{"formula": "monoclinic BaSc₂Nb₂Re₂O₁₀(010)", "sg": "Cm, #8", "xc": "ML-RPBE", "ΔE_ads(CO) at the RPBE level [eV]": -1.71}
{"formula": "monoclinic Nb₃Mo₇(100)", "sg": "C2/m, #12", "xc": "an ML model of the study of adsorption in HSE06 (starting from r2SCAN's structures)", "energy of hydrogen adsorption with the Heyd–Scuseria–Ernzerhof (HSE06) functional [eV]": -0.97}
{"formula": "tetragonal CdGeP₂(211)", "sg": "I4̄2d, #122", "xc": "ML-r2SCAN", "NH₃ adsorption energy using the regularized-restored SCAN (r²SCAN) functional [eV]": -1.09}
{"formula": "orthorhombic RbLiAc₂O₄(110)", "sg": "Cmcm, #63", "xc": "an ML model of the study of adsorption in HSE06 (starting from r2SCAN's structures)", "energy of fluorine adsorption with the Heyd–Scuseria–Ernzerhof (HSE06) functional [eV]": -0.03}
{"formula": "monoclinic C₈H₁₆Cl₂N₄O₂(001)", "sg": "P2₁, #4", "xc": "ML-RPBE", "ΔE_ads(HCOO) at the RPBE level [eV]": 0.02}
{"formula": "orthorhombic Ca₅In₂As₆(201)", "sg": "Pbam, #55", "xc": "ML-RPBE", "energy of hydrogen adsorption with the revised Perdew–Burke–Ernzerhof (RPBE) functional [eV]": -0.24}
{"formula": "trigonal Sr₂₁OSe₆S₈F₁₂(21̄1̄4)", "sg": "P31m, #157", "xc": "ML-RPBE", "energy of hydrogen adsorption with the revised Perdew–Burke–Ernzerhof (RPBE) functional [eV]": 0.32}
{"formula": "monoclinic Mg₂Al₁₀Ga₅Ag₃(001)", "sg": "C2/c, #15", "xc": "ML-RPBE", "ΔE_ads(OH) at the RPBE level [eV]": -0.71}